Surrogate-model predictions

Ir(111) deposited on ZrSi(111) by ML-r2SCAN+rVV10 (remark: this method has passed no lab check, and failed one on pairs that react) → W_sep 4.26 J/m²
tetragonal Rb2HgO2(001)/cubic ScNiSb(100) by ML-r2SCAN+rVV10 → W_sep 0.86 J/m²
R-3m B6P(10-11) on Fm-3m K2Pt(110) by ML-r2SCAN+rVV10 → W_sep 2.12 J/m²
P-3m1 Ta2C(10-10) on Fd-3m ZnCr2O4(111) by ML-r2SCAN+rVV10 (remark: this method failed a lab check: work of separation) → W_sep 3.57 J/m²
hexagonal YSi2(10-10)/rhombohedral CaSnO3(10-14) by ML-r2SCAN+rVV10 (remark: this method failed a lab check: work of separation) → W_sep 1.37 J/m²
Pm-3m MgAu(100) on I41/amd Sn(110) by ML-r2SCAN+rVV10 → W_sep 1.6 J/m²
P63/mmc Tm(0001) on Pm-3n Nb3Te(110) by ML-r2SCAN+rVV10 → W_sep 3.3 J/m²
tetragonal Pd4S(001)/cubic ZrC(100) by ML-r2SCAN+rVV10 → W_sep 3.14 J/m²